Estimated by a model fitted to DFT

compound & space group & system & functional & migration enthalpy [eV] \\
\hline
SiC & F-43m & Cr on interstitial sites carrying total charge +3, 3C & ML-predicted r2SCAN & 3.38 \\